A fitted model's guesses for possibly hypothetical materials.

At the ML-r2SCAN+U level, CrFeO₆U (P4₂nm, no. 102) shows a Poisson ratio (ν) of 0.321.
At the ML-r2SCAN level, FeMg₅Pt₄ (P4/mmm, no. 123) shows a Poisson ratio (ν) of 0.310.
At the ML-r2SCAN level, Co₅GeMn₄Si₄ (Pmn2₁, no. 31) shows a Poisson ratio (ν) of 0.266.
At the ML-r2SCAN level, Cu₂GaLaO₇Sr₂ (Ima2, no. 46) shows a Poisson ratio (ν) of 0.283.
According to ML-r2SCAN, Rh₄TiZn₃ (P4/mmm, no. 123) has a Poisson ratio (ν) of 0.312.
At the ML-r2SCAN+U level, AgTiO(PO₄) (silver titanyl phosphate) (C2/c, no. 15) shows a Poisson ratio (ν) of 0.331.
At the ML-r2SCAN+rVV10 level, MnSiTe4 (P2/m) shows a Poisson ratio (ν) of 0.308.
At the ML-r2SCAN level, BBiHf₂ (P6₃/mmc, no. 194) shows a Poisson ratio (ν) of 0.282.
At the ML-r2SCAN level, LiO₄Ti₂ (Fd-3m, no. 227) shows a Poisson ratio (ν) of 0.295.
According to ML-r2SCAN+rVV10, Nb₂Te₆W (C2/m, no. 12) has a Poisson ratio (ν) of 0.241.
According to ML-r2SCAN+rVV10, As₂BLa₄P (P2/m, no. 10) has a Poisson ratio (ν) of 0.261.
At the ML-r2SCAN level, Na8PdGa (P4/nmm) shows a Poisson ratio (ν) of 0.310.
At the ML-r2SCAN+rVV10 level, C10H10Cl6Hf2O2U (P-1) shows a Poisson ratio (ν) of 0.299.
At the ML-r2SCAN+rVV10 level, CoNi₃O₁₆S₄ (Pmma, no. 51) shows a Poisson ratio (ν) of 0.255.
According to ML-r2SCAN, Cu₄GaSi₅ (P4/mmm, no. 123) has a Poisson ratio (ν) of 0.358.
According to ML-r2SCAN, Co₂PdSiSr (Cmm2, no. 35) has a Poisson ratio (ν) of 0.295.
According to ML-r2SCAN, CuLa₂Nb₄Ru₃ (P-4m2, no. 115) has a Poisson ratio (ν) of 0.389.
According to ML-r2SCAN, As₂Au₂Pd₅Pt₃ (P4₂/mcm, no. 132) has a Poisson ratio (ν) of 0.396.
According to ML-r2SCAN, AlCaY₂ (P4/mmm, no. 123) has a Poisson ratio (ν) of 0.230.
At the ML-r2SCAN level, B₂Gd₃Ni₁₃ (P6/mmm, no. 191) shows a Poisson ratio (ν) of 0.295.
At the ML-r2SCAN level, YCoSn2 (Immm) shows a Poisson ratio (ν) of 0.278.
According to ML-r2SCAN+U, FeNi₃O₂₄Si₈Sr₄ (C2, no. 5) has a Poisson ratio (ν) of 0.283.
At the ML-r2SCAN+U level, Ni₄O₈RhTa (Immm, no. 71) shows a Poisson ratio (ν) of 0.340.
According to ML-r2SCAN, ScMn2Al4 (Immm) has a Poisson ratio (ν) of 0.179.